* chromium indium copper sulfide (CrIn2CuS5) (P63/mmc): ML-r²SCAN+rVV10 B_0 75 GPa
* GaCrSe3 (Pnma), (101) surface, from the bulk band edges: ML-HSE06 ionization energy 6.0 eV
* Sr5Ge3 on 6H-SiC(000-1): ML-r²SCAN interfacial energy σ 1.6 J/m²
* lutetium lithium sulfide (LuLiS2) (P3m1): ML-r²SCAN electron band mass 0.6 m₀
* terbium zirconium indium oxide (Tb2ZrInO) (P4/mmm): ML-r²SCAN (remark: 4f levels left out) estimated band gap E_g 0.0 eV
* BaZr2O5 (C2), Ba migration by the vacancy mechanism, charge: 2, path: the easiest: ML-HSE06 on a learned potential's paths diffusion barrier 2.3 eV
* intermetallic La2Pt3 (021) (Cmce): ML-r²SCAN γ_surf 1.1 J/m²
* Rh5PtAl6 (I-4m2): ML-r²SCAN plasma energy 5.0 eV